Values estimated by a neural network for materials that may not exist (not calculations):

Ag₃Sn(001)/BiGaO₃(001) by ML-r2SCAN+rVV10 with HSE06 band edges (remark: this method failed a lab check) → electron Schottky barrier 0.42 eV
NdZn(100)/VFeSb(110), fit 2 by ML-r2SCAN+rVV10 with HSE06 band edges (remark: this method failed a lab check; 4f levels left out) → electron Schottky barrier 0.64 eV
CoB(001)/InGa₃N₄(010) [wurtzite (11-20)] by ML-r2SCAN+rVV10 with HSE06 band edges (remark: this method failed a lab check) → electron Schottky barrier 0.31 eV
NbSe₃(001)/ZnO₂H₂(101) by ML-r2SCAN+rVV10 with HSE06 band edges (remark: this method failed a lab check) → electron Schottky barrier 2.08 eV